These calculated values have been blurred a little, so none is exact

ordered Hf0.5Zr0.5O2 (Pc, no. 7), aluminum-carbon pair (Al(Hf)–C(O)), an ordered alloy | approximate HSE06 | (0/+3) defect level below the bottom of the conduction band 1.86 eV
indium gallium zinc oxide (P2/m, no. 10), nitrogen-vacancy pair (N(O)–V(Zn)), an ordered alloy | approximate HSE06 (remark: the host may rearrange around N_O–v_Zn(+5); N_O–v_Zn(+5) may not be converged; N_O–v_Zn(+3) can rearrange into a lower defect; the host may rearrange around N_O–v_Zn(+3); N_O–v_Zn can rearrange into a lower defect) | (+3/+5) defect level below the bottom of the conduction band 2.12 eV
carbon (Fd-3m, no. 227), substitutional magnesium (Mg(C)) | approximate HSE06 | (-1/0) defect level below the bottom of the conduction band 3.02 eV
elemental silicon, phosphorus-nickel pair (P(Si)–Ni(i)) | approximate HSE06 | (0/+1) defect level below the bottom of the conduction band 0.16 eV